Estimates, from a fitted model

Each compound, then its ML-estimated band-gap energy [eV]
Ge2 Na2 Se6 Sn1 1.93
Na0.75K0.25TbTe2 2.04
ordered CdS0.25Se0.5Te0.25 (I-42m, No. 121) 1.59
CdCu1.9Ag0.1SiS4 2.58
Ga1 O1 Pr1 S2 (Pbcm, No. 57) 2.65
C1 F1 O3 Pb1 Rb1 4.30
Lu2TeO2 2.02
NaNb0.7Ta0.3Sb2 0.48
FeC2(SP)2 1.80
K2Pd0.75Pt0.25Br4 1.60
Co1 Gd2 O14 Ti5 2.34
Cl1 Cs6 O34 Tb21 4.85
Mg3 Mn6 Mo1 P8 0.53
Ag3 Cs2 Dy1 Te4 1.55
Mg0.25Cd0.75GeAs2 0.91
BaCoSe0.8S0.2O (Cmcm, No. 63) 1.17